ML-r2SCAN shifted to the HSE06 gap with spin–orbit coupling predicts that Tl3Sb2YS6 (C2/m) has a birefringence at 589 nm of 0.184.

an ML model of an independent-particle absorption spectrum (r2SCAN, shifted to HSE06's gap) predicts that Ba2Mg3H10 (C2/m) has a refractive index at 589 nm of 2.03.

ML-r2SCAN+U gives Ca3Fe2Te2O12 (P1) a net moment of 0.000 μB/atom.

ML-r2SCAN+rVV10 with HSE06 band edges gives N replacing Te (NTe) in bismuth telluride (R-3m) (under the most favorable growth conditions for the defect) (remark: further charges may be stable) a formation energy with Fermi level at valence band top (charge -1) of 3.55 eV.

ML-r2SCAN meta-GGA predicts that IrBi2O7 (P21/c) has an elastic constant (C33) of 148 GPa.

ML-r2SCAN meta-GGA predicts that Bi4Pd4Ba3 (Immm) has a reflectance (450 nm) of 35.4 %.

ML-r2SCAN+rVV10 predicts that TaPdSeS3 (Pm) has a longitudinal sound speed of 3.35 km/s.

ML-r2SCAN meta-GGA predicts that Al4CaS7 (Pmn21) has a hole Frohlich coupling of 4.0.

ML-r2SCAN meta-GGA gives CoY4AcN5O3 (P63/m) (at 300 kelvin) a median lifetime (heat carriers) of 8.9 ps.

ML-r2SCAN meta-GGA gives Bi3W2YO12 (P1) a longitudinal sound speed of 4.08 km/s.

ML-r2SCAN meta-GGA predicts that Hg3Ga4Al6Te22 (Pmm2) has a vibrational free energy (298 K) of -53 meV/atom.

ML-r2SCAN+rVV10 with HSE06 band edges gives monoclinic InTaO4 (110) grown on tetragonal AlInP2 (100) [zincblende (110)] a conduction offset (film less substrate) of 0.32 eV.

ML-r2SCAN meta-GGA predicts that HfGe (Cm) has an interband ε2 (1.25 eV) of 29.4.

ML-r2SCAN meta-GGA gives amorphous Ca44La31Y25 (remark: a learned potential made the glass) a mean coordination of 12.1.

ML-r2SCAN+rVV10 predicts that ZnCu4Ni3 (C2/m) has a longitudinal sound speed of 5.37 km/s.

ML-r2SCAN meta-GGA gives Sc3Sb2As (Immm) a volume of 23.7 Å³/atom.

ML-r2SCAN meta-GGA gives MoZr5Sb2 (P21/c) a lead of parallel spins over the best other order of 0 meV per magnetic atom.

ML-r2SCAN+rVV10 shifted to the HSE06 gap gives WCsRbS4 (P21/m) an onset of direct absorption at 1 per μm of 3.02 eV.

ML-r2SCAN meta-GGA gives Sn2LiRhMg (P4/nmm) a Young's modulus of 69 GPa.

ML-r2SCAN meta-GGA predicts that Ti4MgSb4N12 (Cmmm) has a volume of 11.7 Å³/atom.

ML-r2SCAN meta-GGA predicts that IrRuPdO6 (C2/m) has a size of the spin polarisation at Fermi level of 0.2 %.

ML-r2SCAN meta-GGA gives Ga2Cu3 (Cc) an elastic constant (C11) of 194 GPa.

ML-r2SCAN meta-GGA gives Ga3Ag4Y2 (Fmmm) a reflectance (650 nm) of 62.8 %.

ML-r2SCAN meta-GGA gives InAu6Y12 (R-3) a plasmonic quality −ε1/ε2 at 633 nm of 0.26.